Task: estimate the ML-r2SCAN+rVV10 result for Ba2Sr3La5Ag5S15 (P-1).
Answer: mean electron mass 1.05 electron masses

Task: estimate the ML-DFT-r2SCAN result for Sc₂S₃(101̄) (C2/m) (from the bulk band edges).
Answer: ionization potential 5.86 eV

Task: estimate the ML-r2SCAN+rVV10 result for CaI₂(0001) (P3̄m1)/LiF(100) (Fm3̄m) (remark: this method failed a lab check).
Answer: work of separation 0.17 J/m²

Task: estimate the ML-r2SCAN+rVV10 result for Sr(001) in contact with MgO(001) (rock salt type) (remark: this method failed a lab check).
Answer: work of separation 0.34 J/m²

Q: What does ML-DFT-r2SCAN give for the interface between Nb₃Ge and Cd₂SeTe(110)?
A: The interface energy is 0.76 J/m².

Q: What does ML-r2SCAN with HSE06 band edges give for nitrogen substituting for oxygen in Na₄PbO₄ (P1̄) (remark: further charges may be stable)?
A: The transition level above valence band (+1/0) is 1.56 eV.

Q: What does an ML model of a learned potential give for amorphous S26Ga4Te70?
A: The density is 5.13 g/cm³.

Task: estimate the ML-DFT-r2SCAN result for the a-ZrO₂/crystalline MoRuN₂ interface (remark: a learned potential made the glass; this method failed a lab check).
Answer: effective work function 4.12 eV

Q: What does ML-r2SCAN+rVV10 give for monolayer MoSi₂N₄ in contact with HfSiS?
A: The unrelaxed work of separation is 0.32 J/m².

Task: estimate the ML-DFT-r2SCAN result for the (0001) surface of LaGd2Mg2TeIr3 (P3m1).
Answer: surface energy 0.91 J/m²

Q: What does ML-r2SCAN+rVV10 give for amorphous titanium aluminum oxide (Ti₀.₅₃Al₀.₄₇O₁.₇₆₅) (remark: a learned potential made the glass)?
A: The Young's modulus is 142 GPa.

Q: What does ML-DFT-r2SCAN give for SrHfZn₂PdRh (P4₂/mmc)?
A: The shear modulus is 32.1 GPa.

Q: What does ML-DFT-HSE06 give for amorphous Si50Ta37Al13 oxide (remark: a learned potential made the glass)?
A: The predicted gap with tail states is 4.96 eV.

Task: estimate the ML-DFT-PBEsol result for Hf₅Te₆(202̄1) (P3̄m1).
Answer: surface energy 0.75 J/m²

Q: What does ML-DFT-HSE06 give for Ba₅Sr₃Ca₂Si₂Ge₃(201̄) (P2₁) (from the bulk band edges)?
A: The ionization potential is 2.43 eV.

Q: What does ML-PBE0 give for Na4Ti3Si4SnO18 (P1)?
A: The electronic permittivity is 3.12.

Task: estimate the ML-r2SCAN+rVV10 with HSE06 band edges result for monolayer HfSe₂ in contact with In(101) (remark: this method failed a lab check).
Answer: electron barrier 0.18 eV

Q: What does ML-r2SCAN+rVV10 with HSE06 band edges give for lithium substituting for germanium in Ge₂TeSe (Pm) (Δμ at the growth limit of lowest defect ΔH_f) (remark: further charges may be stable)?
A: The formation energy with Fermi level in mid gap is -0.39 eV.

Task: estimate the ML-DFT-r2SCAN result for TiIn₃Al₈Sb₁₂(110) (P1).
Answer: surface energy 0.59 J/m²

Q: What does ML-DFT-r2SCAN give for amorphous S81La19 oxide (remark: a learned potential made the glass)?
A: The predicted gap with tail states is 4.10 eV.

Q: What does ML-r2SCAN+rVV10 give for MgTiO₃(101̄4) (R3̄)/As₂Te₃(001) (C2/m) (remark: this method failed a lab check)?
A: The work of separation is 0.33 J/m².

Q: What does ML-r2SCAN with hybrid band edges give for the a-LuScO₃/monolayer WSe₂ interface (remark: a learned potential made the glass; this method failed a lab check)?
A: The electron barrier is 2.42 eV.

Task: estimate the ML-DFT-r2SCAN result for Ag₂MgO₂(100) (P4₁2₁2).
Answer: ionization potential 5.13 eV

Task: estimate the ML model of the study of adsorption in HSE06+D4 (starting from r2SCAN's structures) result for Y₆IrSb₂(101̄0) (P6̄2m).
Answer: adsorption energy of O by HSE06+D4 -3.82 eV